Rough figures, taken from calculations and perturbed at random

With approximate HSE06, we obtain for the bismuth–fluorine complex (Bi_Si–F_i) in diamond cubic Si a transition level below conduction band (+2/0) of 0.79 eV.

Calculations on the nitrogen–silicon complex (N_O–Si_Hf) in ordered Hf0.5Zr0.5O2 [Pc, monoclinic] (ordered alloy) with approximate HSE06 (remark: N_O–Si_Hf(+5) has rearranged away from the named sites; N_O–Si_Hf(+5) may not be converged; N_O–Si_Hf(+4) has rearranged away from the named sites) yield a transition level below conduction band (+5/+4) of 4.52 eV.

Calculations on the carbon–phosphorus complex (C_P–P_In) in ZB InP with approximate HSE06 yield a transition level below conduction band (+1/0) of -0.28 eV.

With approximate HSE06, we obtain for silicon incorporated on the yttrium sublattice in cubic Y2O3 [Ia-3, cubic] (remark: some electrons of Si_Y(-2) may be the host's own) a transition level below conduction band (-1/-2) of 0.43 eV.